Surrogate-model predictions for real and hypothetical materials (not calculations):

formula; method; remark; valence band offset of the film with respect to the substrate [eV]
cubic CeO2 (110) on an orthorhombic YF3 (010) substrate; ML-r2SCAN+rVV10 with HSE06 band edges; -; 3.1
hexagonal PrBr3 (10-11) on an orthorhombic As2SO6 (001) substrate; ML-r2SCAN+rVV10 with HSE06 band edges; 4f levels left out; 0.8
cubic ZnRh2O4 (111) on a rhombohedral IrF3 (0001) substrate; ML-r2SCAN+rVV10 with HSE06 band edges; -; -0.3
cubic Ca3PN (100) on a cubic BeS (100) substrate; ML-r2SCAN+rVV10 with HSE06 band edges; -; 2.0
Pmc21 ScAlN2(010) [wurtzite (10-10)] on F-43m BeSe(100); ML-r2SCAN+rVV10 with HSE06 band edges; -; -1.2
I4/mmm Pr2O2Te(103) on Pa-3 PtAs2(110); ML-r2SCAN+rVV10 with HSE06 band edges; 4f levels left out; -0.3
tetragonal ZnCN2 (110) on a cubic LaN (100) substrate; ML-r2SCAN+rVV10 with HSE06 band edges; -; -2.6
Fm-3m SrTe(100) on P213 RuGe(100); ML-r2SCAN+rVV10 with HSE06 band edges; -; -0.7
monoclinic Pb2O3 (10-1) on a cubic BaZrO3 (100) substrate; ML-r2SCAN+rVV10 with HSE06 band edges; -; 0.4
cubic YN (100) on an orthorhombic ScAlN2 (110) [wurtzite (10-10)] substrate; ML-r2SCAN+rVV10 with HSE06 band edges; -; 0.9
Fm-3m CdF2(110) on P-3m1 SrZn2P2(0001); ML-r2SCAN+rVV10 with HSE06 band edges; -; -4.5
tetragonal GeO2 (110) on a cubic Mg2Si (110) substrate; ML-r2SCAN+rVV10 with HSE06 band edges; -; -3.3
monoclinic Ca3V2O8 (201) on a cubic TiNiSn (100) substrate; ML-r2SCAN+rVV10 with HSE06 band edges; -; -3.9
cubic KMgH3 (110) on a cubic BaSnO3 (100) substrate; ML-r2SCAN+rVV10 with HSE06 band edges; -; 1.0
monoclinic GdTaO4 (11-1) on a cubic CaTe (100) substrate; ML-r2SCAN+rVV10 with HSE06 band edges; 4f levels left out; -3.7
hexagonal MoSe2 (0001) on a monoclinic LaNbO4 (010) substrate; ML-r2SCAN+rVV10 with HSE06 band edges; -; 2.6
cubic AlSb (110) on an orthorhombic CsS (011) substrate; ML-r2SCAN+rVV10 with HSE06 band edges; -; 0.3
P21 HfZrO4(001) [ferroelectric hafnia (100)] on Fm-3m RbH(100); ML-r2SCAN+rVV10 with HSE06 band edges; -; -2.0
Cmcm TlI(010) on Ia-3 In2O3(110); ML-r2SCAN+rVV10 with HSE06 band edges; -; 1.7
Pmc21 AlGaN2(100) [wurtzite (11-20)] on Fm-3m PbS(100); ML-r2SCAN+rVV10 with HSE06 band edges; -; -1.7
R-3m RbTbSe2(10-14) on Fm-3m Mg2Ge(111); ML-r2SCAN+rVV10 with HSE06 band edges; 4f levels left out; -2.1
tetragonal Cu2CdGeTe4 (110) on a cubic InP (111)B substrate; ML-r2SCAN+rVV10 with HSE06 band edges; -; 0.3
R-3m KErS2(10-14) on I-42m Zr3GeO8(101), fit 2; ML-r2SCAN+rVV10 with HSE06 band edges; 4f levels left out; 2.1
rhombohedral Bi2Te3 (0001) on a tetragonal CuGaS2 (101) substrate; ML-r2SCAN+rVV10 with HSE06 band edges; -; 0.0